1. K6Mg4ZnPo2O6 in P-3m1, trigonal, (10-10) slab: ML-r2SCAN+rVV10 ionisation energy 2.42 eV
2. Si4P2F12 in P21/c, monoclinic, (011) slab: ML-r2SCAN+rVV10 ionisation energy 7.11 eV
3. Ba2SbCl in R-3m, rhombohedral, (10-14) slab: ML-r²SCAN ionisation energy 3.34 eV
4. ZnSnSiO5 in Pnma, orthorhombic, (019) slab: ML-r²SCAN ionisation energy 7.12 eV
5. SrMgO2 in P4/mmm, (101) surface: ML-r²SCAN ionisation energy 3.90 eV
6. Na2Li2AgCl5 in Immm, orthorhombic, (010) slab: ML-r²SCAN ionisation energy 5.91 eV
7. Cs2TeS4 in C2/m, (110) surface: ML-r2SCAN+rVV10 ionisation energy 3.65 eV
8. Li2ReCl6 in P-31c, (10-10) surface: ML-r2SCAN+rVV10 ionisation energy 6.59 eV
9. LiBiO2 in Fdd2, orthorhombic, (010) slab: ML-r2SCAN+rVV10 ionisation energy 4.74 eV
10. C8H8N8O7 in P-1, triclinic, (111) slab: ML-r2SCAN+rVV10 ionisation energy 6.53 eV
11. Y4Sc2C3S3 in C2/c, monoclinic, (111) slab: ML-r²SCAN ionisation energy 3.69 eV
12. RbBH4 in Pnma, orthorhombic, (001) slab: ML-r²SCAN ionisation energy 7.06 eV
13. Eu2Si2O7 in P21/c, monoclinic, (001) slab: ML-r²SCAN ionisation energy 6.74 eV
14. ordered K0.5Na0.5IrO2 in Pca21, orthorhombic, (001) slab: ML-r2SCAN+rVV10 ionisation energy 1.23 eV
15. LiBaScS3 in Cmcm, orthorhombic, (010) slab: ML-r2SCAN+rVV10 ionisation energy 4.08 eV
16. LiAlH4 in I41/a, tetragonal, (121) slab: ML-r²SCAN ionisation energy 6.76 eV